These notes report only estimates from a machine-learned model of what the named methods would give, not calculations or measurements. Some random noise has been added.

Question: For one H atom in an interstitial position in the first coordination shell of the Cr interstitial in Ge (Fd-3m), what is the neutral-state binding energy in estimated HSE06? Answer: about 1.5 eV.
According to estimated HSE06, the neutral binding energy (referenced to the two isolated neutral defects, positive if pairing is favoured) for a pair of adjacent defects in germanium comprising an extra F atom between lattice sites and one Hf atom in an interstitial position equals 2.2 eV.
For interstitial Fe added to a monovacancy with three Ga substituted in its first shell in germanium, estimated HSE06 gives the sequential binding energy (energy with which the preformed neutral cluster holds one further neutral interstitial) as 2.8 eV.
At the estimated HSE06 level, the neutral-state binding energy for a complex of substitutional Y on the Ge site and Nb at a site normally held by Si at nearest-neighbour separation in SiGe, ordered as zinc blende (the real alloy is random) is about 3.37 eV.
The binding energy (neutral pair relative to its separate neutral parts, positive if bound) obtained with estimated HSE06 for the Zr interstitial adjacent to the Mn-on-Ge substitution in SiGe is 2.3 eV.
